Surrogate-model predictions

Calculations on Na(110) on top of NiGe(011) (MnP type) with estimated r²SCAN+rVV10 (remark: this method has passed no lab check, and failed one on pairs that react) yield a work of separation of 1.5 J/m².
Calculations on a K3OI(110) (Pm-3m)/ZnSnSb2(110) (I-42d) stack with estimated r²SCAN+rVV10 yield a work of separation of 0.3 J/m².
With estimated r²SCAN+rVV10, we obtain for a V2AlC(0001) (P63/mmc)/Ba2ZnBi2(011) (Ibam) stack (remark: this method failed a lab check: work of separation) a work of separation of 2 J/m².
Calculations on a Nb(111) (Im-3m)/ScN(100) (Fm-3m) stack with estimated r²SCAN+rVV10 (remark: this method failed a lab check: work of separation) yield a work of separation of 2.4 J/m².
Calculations on a CsHgF3(100) (Pm-3m)/MgS(100) (Fm-3m) stack with estimated r²SCAN+rVV10 yield a work of separation of 1.5 J/m².
With estimated r²SCAN+rVV10, we obtain for a Pb3O4(100) (Pbam)/HfO2(10-1) (P21/c) stack a work of separation of 1 J/m².
Calculations on a LaCuO3(11-20) (R-3c)/Ir(110) (Fm-3m) stack with estimated r²SCAN+rVV10 yield a work of separation of 3.1 J/m².
With estimated r²SCAN+rVV10, we obtain for R-3m TlSbTe2(01-12) on R-3m CuRhO2(01-12) a work of separation of 0.9 J/m².
With estimated r²SCAN+rVV10, we obtain for Zr(0001) on top of B-terminated AlB2(0001) (aluminium diboride type) (remark: this method has passed no lab check, and failed one on pairs that react) a work of separation of 5.2 J/m².
With estimated r²SCAN+rVV10, we obtain for a PdCoO2(0001) (R-3m)/Pa(101) (I4/mmm) stack a work of separation of 6.1 J/m².
Calculations on a TmMg(110) (Pm-3m)/NiSi2(110) (Fm-3m) stack with estimated r²SCAN+rVV10 yield a work of separation of 3.4 J/m².
With estimated r²SCAN+rVV10, we obtain for a ScTaO4(010) (P2/c)/BaI2(101) (Pnma) stack a work of separation of 0.6 J/m².
With estimated r²SCAN+rVV10, we obtain for Al3Sc(111) on CeO2(111) (fluorite structure) (remark: this method failed a lab check: a work of adhesion's change between two substrates) a work of separation of 1.9 J/m².
Calculations on Cmcm LaRh(001) on P6222 NbGe2(10-10) with estimated r²SCAN+rVV10 yield a work of separation of 2.5 J/m².
With estimated r²SCAN+rVV10, we obtain for a Ni3P(101) (I-4)/ScB2(10-11) (P6/mmm) stack a work of separation of 3.7 J/m².
Calculations on a BaO(100) (Fm-3m)/LiC(101) (Immm) stack with estimated r²SCAN+rVV10 yield a work of separation of 0.8 J/m².
With estimated r²SCAN+rVV10, we obtain for P-62m Pd2Si(10-10) on Fd-3m PrMg2(110) a work of separation of 3 J/m².
With estimated r²SCAN+rVV10, we obtain for a V8N(110) (P42/mnm)/BaTiO3(010) (Amm2) stack (remark: this method failed a lab check: work of separation) a work of separation of 2.4 J/m².
Calculations on P6/mmm FeSn(10-10) on I4/mmm VNi3(001) with estimated r²SCAN+rVV10 yield a work of separation of 3.4 J/m².
With estimated r²SCAN+rVV10, we obtain for a Nb2B3(010) (Cmcm)/PrHg(110) (Pm-3m) stack a work of separation of 2.7 J/m².
Calculations on I41md NbAs(001) on I4/mcm Cr5B3(001) with estimated r²SCAN+rVV10 yield a work of separation of 5.3 J/m².
With estimated r²SCAN+rVV10, we obtain for R-3 CrCl3(0001) on Cm InGa3N4(010) [wurtzite (11-20)] a work of separation of 0.3 J/m².
With estimated r²SCAN+rVV10, we obtain for a W(111) (Im-3m)/FeCo(110) (Pm-3m) stack a work of separation of 4.6 J/m².
Calculations on Pm-3m LaSn3(110) on R3m Ga3PO7(11-20) with estimated r²SCAN+rVV10 (remark: this method failed a lab check: work of separation) yield a work of separation of 2.3 J/m².
Calculations on I4/mmm In(110) on R-3 ZnSnF6(01-12) with estimated r²SCAN+rVV10 (remark: this method failed a lab check: work of separation) yield a work of separation of 0.4 J/m².
With estimated r²SCAN+rVV10, we obtain for Pm-3m RuAl(110) on R-3m RbHoO2(0001) (remark: this method failed a lab check: work of separation) a work of separation of 0.4 J/m².
Calculations on a Co2MnSi(111) (Fm-3m)/ZrB12(111) (Fm-3m) stack with estimated r²SCAN+rVV10 yield a work of separation of 4.9 J/m².
With estimated r²SCAN+rVV10, we obtain for a Nb2Se3(10-1) (P21/m)/CrO2(110) (P42/mnm) stack a work of separation of 0.8 J/m².
With estimated r²SCAN+rVV10, we obtain for a NaMgF3(010) (Pnma)/AlP(110) (F-43m) stack a work of separation of 0.8 J/m².
With estimated r²SCAN+rVV10, we obtain for a NiTe2(0001) (P-3m1)/BaCu2S2(100) (Pnma) stack (remark: this method failed a lab check: work of separation) a work of separation of 0.9 J/m².
Calculations on an AgScO2(0001) (R-3m)/MgF2(110) (P42/mnm) stack with estimated r²SCAN+rVV10 yield a work of separation of 0.4 J/m².
With estimated r²SCAN+rVV10, we obtain for a Nb3B4(001) (Immm)/YCu5(10-10) (P6/mmm) stack a work of separation of 3.7 J/m².